Predictions of a model fitted to DFT for possibly hypothetical materials (not first-principles results).

With ML-hybrid DFT (HSE06), we obtain for amorphous Si0.54Al0.46O1.098N0.448 (remark: a learned potential made the glass) an estimated electronic band gap taking tail states into account of 4.5 eV.
With ML-hybrid DFT (HSE06), we obtain for WO3(131) (Cmcm) (from the bulk band edges) an ionization energy of 9.1 eV.
Calculations on the Mo8P5/InGaAs2 (110) metal-semiconductor junction with ML-r²SCAN with HSE06 band edges (remark: this method failed a lab check) yield a φBn of -0.1 eV.
With ML-DFT (r2SCAN), we obtain for Pt3Sn/amorphous HfSiO4 (remark: a learned potential made the glass; this method failed a lab check) an eWF of 5.1 eV.
With ML-r²SCAN+rVV10 with HSE06 band edges, we obtain for single-layer MoS2 contacted by TiSe2 (remark: this method failed a lab check) a φBn of 1.2 eV.
With ML-hybrid DFT (HSE06), we obtain for Bi3ScSe6 (P21/m) an estimated E_gap of 1.2 eV.
Calculations on H2C6N7F8 (C2/c) with ML-r²SCAN+rVV10 yield a hole effective mass mh* of 12 m0.
With ML-DFT (r2SCAN), we obtain for Hf2ZrCo9(0001) (R-3m) a surface formation energy of 2.4 J m-2.
Calculations on a chalcopyrite AgAlTe2 (110)/rhombohedral RbHoS2 (10-14) junction with ML-r²SCAN+rVV10 (remark: this method failed a lab check) yield a work per unit area to separate the interface into two free surfaces of 0.5 J m-2.
With an ML model of an optimally tuned hybrid, we obtain for MgYO(BO3) (Pnma) an estimated E_gap of 7.7 eV.
Calculations on the point defect V_S⁰ in Na3AlS3 (P21/c) (sulfur chemical potential at its upper limit) with ML-DFT (r2SCAN) yield an E_f of 4.0 eV.
Calculations on Mg4PdAu3 (R-3m) with ML-DFT (r2SCAN) yield a formation energy of -0.6 eV atom⁻¹.
With ML-hybrid DFT (HSE06), we obtain for Ni(BrO3)2 (Pa-3) an optical permittivity ε_opt of 3.2.
Calculations on V5IrPd2Rh2(0001) (P3m1) with ML-DFT (r2SCAN) yield an E_vac − EF of 4.6 eV.
With ML-hybrid DFT (HSE06), we obtain for Ge12H14CoN4O5Se2 (P-1) an estimated E_gap of 2.5 eV.
Calculations on TiRe on InGaP2(001) with ML-DFT (r2SCAN) yield an interfacial energy per unit area (γ_int) of 0.0 J m-2.
Calculations on Y2RuAg (P4/mmm) with ML-DFT (r2SCAN) yield an estimated E_gap of 0.0 eV.
With ML-hybrid DFT (HSE06), we obtain for NbO(SbO4) (P4/n) an optical permittivity ε_opt of 4.1.
With ML-r²SCAN with HSE06 band edges, we obtain for the point defect Al_Mg in MgSe (Fm-3m) (remark: further charges may be stable) a donor level (+/0) above Ev of 2.5 eV.
Calculations on SrV2Ni2AgF18 (P-31c) with ML-r²SCAN+U yield a hole effective mass mh* of 12 m0.
With ML-r²SCAN with HSE06's shift, we obtain for amorphous Ge54Se46 (remark: a learned potential made the glass; this method failed a lab check) an estimated Tauc gap of 0.7 eV.
With ML-r²SCAN+rVV10, we obtain for a MAX-phase V2GaC (0001)/cubic ZrC (100) junction (remark: this method failed a lab check) a work per unit area to separate the interface into two free surfaces of 3.8 J m-2.
With ML-DFT (r2SCAN), we obtain for Ni2Cd (P21/m) a bulk modulus B of 138 GPa.
With ML-DFT (r2SCAN), we obtain for Ni4Al (I4/m) a G-modulus of 85 GPa.